Predictions of a model fitted to DFT for possibly hypothetical materials (not simulated directly)

Within ML-PBEsol, the (100) facet of Cu2 Ge1 S3 [Cmc2$_{1}$] is found to have a valence band maximum below the vacuum level of 5.06 eV.
Within ML-r2SCAN, the (102) facet of Ag1 Al1 S2 [I$\bar{4}$2d] is found to have a valence band maximum below the vacuum level of 6.03 eV.
The (101) facet of Li1 Sn1 Te2 Tl1 [Pnma] was studied in ML-r2SCAN+rVV10, where its valence band maximum below the vacuum level equals 4.23 eV.
Within ML-r2SCAN+rVV10, the (001) facet of K1 P1 [P2$_{1}$/c] is found to have a valence band maximum below the vacuum level of 1.79 eV.